Output of a DFT surrogate:

AuIrRh<sub>2</sub>Sc<sub>4</sub> in R-3m was studied in ML-DFT-r2SCAN, where its stiffness coefficient c<sub>13</sub> equals 109 GPa.

Cu<sub>6</sub>Ge<sub>8</sub>Ni<sub>2</sub>Ta<sub>7</sub> in I4/mmm was studied in ML-DFT-r2SCAN, where its stiffness coefficient c<sub>13</sub> equals 125 GPa.

Within ML-DFT-r2SCAN, Ba3Zn5 in P63/mmc is found to have a stiffness coefficient c<sub>13</sub> of 19 GPa.

Cu3NiO(PO4)2 in P21/c was studied in ML-r2SCAN+U, where its stiffness coefficient c<sub>13</sub> equals 88 GPa.

Bi2Se2S in Imm2 was studied in ML-r2SCAN+rVV10 and r2SCAN, where its stiffness coefficient c<sub>13</sub> equals 21 GPa.

Within ML-r2SCAN+rVV10, ordered Al<sub>0.5</sub>Ga<sub>0.5</sub>Bi in I-42d is found to have a stiffness coefficient c<sub>13</sub> of 32 GPa.

CaGaGePd<sub>2</sub> in P4/nmm was studied in ML-DFT-r2SCAN, where its stiffness coefficient c<sub>13</sub> equals 96 GPa.

CoMg<sub>2</sub>Ni in P6<sub>3</sub>/mmc was studied in ML-DFT-r2SCAN, where its stiffness coefficient c<sub>13</sub> equals 33 GPa.

Within ML-DFT-r2SCAN, Zr3Re2Ga in P-3m1 is found to have a stiffness coefficient c<sub>13</sub> of 115 GPa.

Within ML-r2SCAN+rVV10, AsBa<sub>2</sub>Si<sub>4</sub> in P2<sub>1</sub>/m is found to have a stiffness coefficient c<sub>13</sub> of 26 GPa.

Within ML-DFT-r2SCAN, Al<sub>4</sub>RhSr in Pmma is found to have a stiffness coefficient c<sub>13</sub> of 31 GPa.

Ca2Au4MgAl3 in P-4m2 was studied in ML-DFT-r2SCAN, where its stiffness coefficient c<sub>13</sub> equals 74 GPa.

Within ML-DFT-r2SCAN, BaScRh in P4/nmm is found to have a stiffness coefficient c<sub>13</sub> of 19 GPa.

Within ML-DFT-r2SCAN, FeMoNiP<sub>2</sub> in I-4m2 is found to have a stiffness coefficient c<sub>13</sub> of 143 GPa.

La2Ca3As4 in P-4m2 was studied in ML-DFT-r2SCAN, where its stiffness coefficient c<sub>13</sub> equals 29 GPa.

Within ML-DFT-r2SCAN, W4SiN3 in P4/n is found to have a stiffness coefficient c<sub>13</sub> of 197 GPa.

Within ML-DFT-r2SCAN, Nb<sub>2</sub>Ru<sub>3</sub>Sc in P4/mmm is found to have a stiffness coefficient c<sub>13</sub> of 148 GPa.

Ag<sub>3</sub>CsS<sub>2</sub> in C2/m was studied in ML-DFT-r2SCAN, where its stiffness coefficient c<sub>13</sub> equals 25 GPa.

Within ML-DFT-r2SCAN, B<sub>2</sub>Nb<sub>4</sub>P<sub>5</sub>Pa<sub>3</sub>Sn in P-6m2 is found to have a stiffness coefficient c<sub>13</sub> of 101 GPa.

Within ML-DFT-r2SCAN, MnRh<sub>2</sub>S<sub>2</sub>Se<sub>2</sub> in C2/m is found to have a stiffness coefficient c<sub>13</sub> of 55 GPa.

Within ML-DFT-r2SCAN, La3BO3N2 in Pnma is found to have a stiffness coefficient c<sub>13</sub> of 93 GPa.

Ag<sub>2</sub>GaLa<sub>5</sub> in I4/mcm was studied in ML-DFT-r2SCAN, where its stiffness coefficient c<sub>13</sub> equals 34 GPa.

Ba4Mn3AsO12 in P-1 was studied in ML-r2SCAN+U, where its stiffness coefficient c<sub>13</sub> equals 56 GPa.

Within ML-r2SCAN+rVV10, Ga<sub>2</sub>S<sub>3</sub> in R-3m is found to have a stiffness coefficient c<sub>13</sub> of 11 GPa.